Compound  Space group  Theory  Root-mean-square Fermi velocity [×10⁵ m/s]
Ca$_3$AlC  Pm$\bar{3}$m, #221  ML-r²SCAN  3.72
Ca$_2$Ru$_3$Al  P6$_3$/mmc, #194  ML-r²SCAN  4.31